Learned estimates of DFT results for materials that may not exist

We ran ML-r2SCAN+rVV10 on Lu3AcO6 (R-3) and found that its crystal density is 9.03 g/cm³.

We ran ML-r2SCAN+U on Cs2NpBr4F2 (C2/m) (evaluated at temperature T = 300 K) and found that its heat-capacity-weighted mean anharmonic linewidth relative to frequency (%) is 6.58.